According to ML-r²SCAN+rVV10 with HSE06 band edges, P63mc ZnO(0001)B on P42/mmc PtS(110), fit 2 has a valence band offset Ev(film) − Ev(substrate) of -1.31 eV.

According to ML-r²SCAN+rVV10 with HSE06 band edges, tetragonal Ca₄Sb₂O(001) deposited on orthorhombic AlGaN₂(100) [wurtzite (11-20)], lattice match 3 has a valence band offset Ev(film) − Ev(substrate) of 2.33 eV.

According to ML-r²SCAN+rVV10 with HSE06 band edges, hafnium oxide (010) [Pbca] deposited on cubic aluminum arsenide (110) has a valence band offset Ev(film) − Ev(substrate) of -3.80 eV.

At the ML-r²SCAN+rVV10 with HSE06 band edges level, P63mc AlN(10-10) on R-3m KPrTe2(10-14) (remark: 4f levels left out) shows a valence band offset Ev(film) − Ev(substrate) of -1.91 eV.